Estimates, from a fitted model

For each compound: ML-estimated band gap [electron-volts]; ML-estimated melting point T_m [K]; ML-estimated bulk modulus K [GPa]
Ag4S3Tl = 1.11, 875, 41.1
Ge0.91Sn0.09 = 0.49, 878, 72
Sr2AgMnO4 = 1.60, 1745, 112
Cd0.25Zn0.75H2O2 = 4.33, 791, 43.5
PRbS4Sr = 3.89, 1149, 22.5
BaO4Pd3 = 0.41, 1674, 149
CoH2NO5 = 3.07, 574, 32.0
Dy2MnZnO6 = 2.24, 1857, 183
Rb0.99Cd0.01Te = 1.43, 923, 15.1
ScOI = 3.38, 1669, 39.8
Zn4SnSe6 = 1.85, 1315, 42.6
Li2O13Zr6 = 5.32, 2212, 145
KH0.98F0.02 = 5.27, 859, 14.8
B2La2O7Sr = 6.05, 1855, 108
Sr2Mn0.99Cu0.01Ge2O7 (#113) = 3.48, 1642, 85
AlAuCl6 = 2.20, 410, 10.6
SmSc0.94Fe0.06O3 = 3.54, 2331, 181
KS4ScZr (#74) = 1.97, 1513, 46.2
Al0.85Fe0.15PSSe3 = 2.09, 944, 24.4
Rb0.5Cs0.5Er2Ag3Te5 = 1.26, 1250, 34.0
Rb10S17Sn4Zn4 = 2.95, 1127, 21.5
BrPrSe = 2.57, 1426, 40.2
Mg0.85Ca0.15H2Cl2O = 7.35, 615, 23.6
Cd0.5Hg0.5Te = 0.38, 1056, 39.4